Approximate values from a learned model (not simulated directly):

Calculations on Tl₃PmSe₃ (0 0 1) (space group P2₁/m) with ML-r2SCAN+rVV10 (remark: 4f levels left out) yield an E_vac − E_VBM of 4.53 eV.
Calculations on the (100) surface of Ba3Sr2Ge2N6 (space group C2/c) with ML-r2SCAN yield an E_vac − E_VBM of 1.90 eV.
Calculations on RbGaSe₃ (1 0 0) (space group C2/m) with ML-r2SCAN yield an E_vac − E_VBM of 5.00 eV.
Calculations on ordered CaSnSb₁.₅P₀.₅ (1 0 1) (space group C2) with ML-r2SCAN yield an E_vac − E_VBM of 4.56 eV.
Calculations on LiIn₂As₃Cl₆F₁₂ (2 0 -3) (space group C2/m) with ML-r2SCAN+rVV10 yield an E_vac − E_VBM of 7.61 eV.
With ML-r2SCAN, we obtain for BaCo₂O₄ (1 1 0) (space group P4₁22) an E_vac − E_VBM of 3.72 eV.
Calculations on Ra₃Hf₂ThN₆ (1 0 -1) (space group P2/m) with ML-r2SCAN yield an E_vac − E_VBM of 1.97 eV.
Calculations on the (0001) surface of Li3LuTa2O8 (space group P-3m1) with ML-r2SCAN yield an E_vac − E_VBM of 7.13 eV.
With ML-r2SCAN, we obtain for the (001) surface of Li2ZnN2H2 (space group Pbcn) an E_vac − E_VBM of 3.75 eV.
With ML-r2SCAN, we obtain for Ni₂Hf₃O₈ (10-10) (space group P6₃mc) an E_vac − E_VBM of 5.78 eV.
With ML-r2SCAN, we obtain for the (010) surface of GdNbO4 (space group P2/c) an E_vac − E_VBM of 7.62 eV.
Calculations on KC₂PO₄N₄H₆ (0 1 0) (space group Fdd2) with ML-r2SCAN yield an E_vac − E_VBM of 6.30 eV.